# Surrogate-model predictions for real and hypothetical materials

formula & space group & theory & L* value \\
\hline
BaAgGa & R32 & ML-r2SCAN & 79 \\
Ba$_2$Au$_6$Ga & P$\bar{3}$m1, No. 164 & ML-r2SCAN & 82 \\